Surrogate-model predictions for real and hypothetical materials:

tetragonal Hg4ZnTeS4 (I-4m2)
functional: ML-r²SCAN+rVV10
remark: without LO-TO splitting
highest zone-center phonon frequency: 290 cm-1

Ti5Te4 on AlN(0001)
functional: ML-r²SCAN
interface energy: 1.67 J/m²

Rh(001) on Hf-ended SrHfO3(101) (orthorhombic perovskite structure)
functional: ML-r²SCAN+rVV10 with HSE06 band edges
electron barrier: 3.04 eV

palladium (111) contact to 1L molybdenum ditelluride
functional: ML-r²SCAN+rVV10
unrelaxed work of separation: 1.59 J/m²

interface between TaCr2 and boron phosphide (110)
functional: ML-r²SCAN
interface energy: 1.51 J/m²

orthorhombic NbTeRhSeS2 (Aea2)
functional: ML-r²SCAN+rVV10
predicted band gap: 0.00 eV

molybdenum (110) in contact with diplatinum silicide (101)
functional: ML-r²SCAN+rVV10
remark: this method failed a lab check
work of separation: 3.82 J/m²

W43B57 glass (at.%)
functional: ML-r²SCAN
remark: a learned potential made the glass; the modulus is about 15% above a fully relaxed glass's
Young's modulus: 302 GPa

2L-Ag2MoSe4
functional: ML-r²SCAN+rVV10
remark: this method failed a lab check
work of separation: 0.286 J/m²

SrSi6N8 (Imm2), at 300 K
functional: ML-r²SCAN
isotopically pure lattice thermal conductivity: 14.8 W/(m K)

glassy Ti45Pt31Al15P9 (at.%)
functional: ML-r²SCAN
remark: a learned potential made the glass
density: 9.30 g/cm³

hexagonal Tb3Cu3SiNi2H6 (P63/mmc)
functional: ML-r²SCAN
remark: 4f levels left out
predicted band gap: 0.00 eV